crystal	method	remark	conduction-band offset (second layer minus the first layer) [eV]
LaY0.75Al0.25O3–Ca0.5Sr0.5TiO3 heterointerface, pseudomorphic on PbGeO3(001)	an ML model of a dielectric-dependent hybrid + SOC	this method failed a lab check	-2.94
SrTiO3–LaIn0.5Ga0.5O3 heterointerface, pseudomorphic on KNbO3(001)	an ML model of a dielectric-dependent hybrid + SOC	this method failed a lab check	1.66
La0.5Y0.5Al0.5In0.5O3–LaIn0.75Al0.25O3 heterointerface, pseudomorphic on Ba0.5Sr0.5TiO3(001)	an ML model of a dielectric-dependent hybrid + SOC	this method failed a lab check	-0.59
PbSn0.75Hf0.25O3–PbHfO3 heterointerface, pseudomorphic on PbHf0.25Sn0.75O3(001)	an ML model of a dielectric-dependent hybrid + SOC	this method failed a lab check	0.11
β-Ga2O3–β-Ga0.5Al1.5O3 heterointerface, pseudomorphic on β-Al1.5In0.25Ga0.25O3(−201)	an ML model of a dielectric-dependent hybrid + SOC	this method failed a lab check	1.26
LaScO3/K0.5Ag0.5NbO3 on BaTi0.5Ge0.5O3(001)	an ML model of a dielectric-dependent hybrid + SOC	this method failed a lab check	-3.16
Pb0.5Ba0.5HfO3–NaTaO3 heterointerface, pseudomorphic on PrScO3(001)	an ML model of a dielectric-dependent hybrid + SOC	this method failed a lab check	-0.63
KNbO3–SrZrO3 heterointerface, pseudomorphic on Ba0.5Pb0.5TiO3(001)	an ML model of a dielectric-dependent hybrid + SOC	this method failed a lab check	2.58
KNbO3–Sr0.5Pb0.5Zr0.25Sn0.75O3 heterointerface, pseudomorphic on BaTi0.5Ge0.5O3(001)	an ML model of a dielectric-dependent hybrid + SOC	this method failed a lab check	1.91
β-Al0.75In0.5Ga0.75O3–β-In0.25Al0.75GaO3 heterointerface, pseudomorphic on β-Al0.5In0.25Ga1.25O3(−201)	an ML model of a dielectric-dependent hybrid + SOC	this method failed a lab check	0.27
LaLuO3/SrHf0.5Sn0.5O3 on AgNbO3(001)	an ML model of a dielectric-dependent hybrid + SOC	this method failed a lab check	-0.72
β-Ga2O3/β-Al0.75In0.5Ga0.75O3 on β-Al0.75Ga1.25O3(010)	an ML model of a dielectric-dependent hybrid + SOC	this method failed a lab check	-0.11
SrHf0.75Ti0.25O3/LaScO3 on BaSnO3(001)	an ML model of a dielectric-dependent hybrid + SOC	this method failed a lab check	1.44
PbZrO3–Pb0.5Sr0.5SnO3 heterointerface, pseudomorphic on K0.5Ag0.5TaO3(001)	an ML model of a dielectric-dependent hybrid + SOC	this method failed a lab check	-0.21
KTaO3/K0.5Ag0.5Ta0.75Sb0.25O3 on BaSnO3(001)	an ML model of a dielectric-dependent hybrid + SOC	this method failed a lab check	0.12
Pb0.5Sr0.5ZrO3–BaZrO3 heterointerface, pseudomorphic on BaSn0.5Ti0.5O3(001)	an ML model of a dielectric-dependent hybrid + SOC	this method failed a lab check	-0.20
PbTiO3–KNbO3 heterointerface, pseudomorphic on KTa0.75Nb0.25O3(001)	an ML model of a dielectric-dependent hybrid + SOC	this method failed a lab check	-0.46
LaLuO3/Ba0.5Pb0.5Hf0.75Ti0.25O3 on KTaO3(001)	an ML model of a dielectric-dependent hybrid + SOC	this method failed a lab check	-2.80
Ca0.5Pb0.5Sn0.75Ti0.25O3/SrZrO3 on SrHfO3(001)	an ML model of a dielectric-dependent hybrid + SOC	this method failed a lab check	1.09
Ca0.5Pb0.5HfO3/CaHfO3 on Ca0.5Pb0.5HfO3(001)	an ML model of a dielectric-dependent hybrid + SOC	this method failed a lab check	0.88
PbTi0.5Hf0.5O3–BaPbO3 heterointerface, pseudomorphic on LaAl0.5Y0.5O3(001)	an ML model of a dielectric-dependent hybrid + SOC	this method failed a lab check	-1.57
Ba0.5Sr0.5Hf0.5Ti0.5O3–PbSnO3 heterointerface, pseudomorphic on NaTaO3(001)	an ML model of a dielectric-dependent hybrid + SOC	this method failed a lab check	-0.59
BaTi0.25Hf0.75O3–BaSnO3 heterointerface, pseudomorphic on SrZr0.25Ti0.75O3(001)	an ML model of a dielectric-dependent hybrid + SOC	this method failed a lab check	-1.32
β-Al1.25In0.25Ga0.5O3–β-Ga0.75Al1.25O3 heterointerface, pseudomorphic on β-Al0.5Ga1.5O3(010)	an ML model of a dielectric-dependent hybrid + SOC	this method failed a lab check	0.60
β-In0.5Al1.5O3–β-Ga1.5Al0.5O3 heterointerface, pseudomorphic on β-Al1.5In0.5O3(−201)	an ML model of a dielectric-dependent hybrid + SOC	this method failed a lab check	-0.69
β-LuGa0.75La0.25O3–β-Ga2O3 heterointerface, pseudomorphic on β-Al1.5Ga0.5O3(001)	an ML model of a dielectric-dependent hybrid + SOC	this method failed a lab check	-1.35
KNbO3/PbHf0.5Ti0.5O3 on LaScO3(001)	an ML model of a dielectric-dependent hybrid + SOC	this method failed a lab check	1.09
PbSn0.25Hf0.75O3–PbTi0.5Hf0.5O3 heterointerface, pseudomorphic on LaScO3(001)	an ML model of a dielectric-dependent hybrid + SOC	this method failed a lab check	-0.02
LaAlO3–CaTiO3 heterointerface, pseudomorphic on PbZr0.75Sn0.25O3(001)	an ML model of a dielectric-dependent hybrid + SOC	this method failed a lab check	-1.41
LaY0.75Al0.25O3–Sr0.5Pb0.5Hf0.5Ti0.5O3 heterointerface, pseudomorphic on KTaO3(001)	an ML model of a dielectric-dependent hybrid + SOC	this method failed a lab check	-2.46
SrZr0.75Hf0.25O3/BaZrO3 on SrZr0.25Sn0.75O3(001)	an ML model of a dielectric-dependent hybrid + SOC	this method failed a lab check	-0.68
Pb0.5Ca0.5ZrO3–Na0.5K0.5SbO3 heterointerface, pseudomorphic on LaGa0.75Sc0.25O3(001)	an ML model of a dielectric-dependent hybrid + SOC	this method failed a lab check	-3.40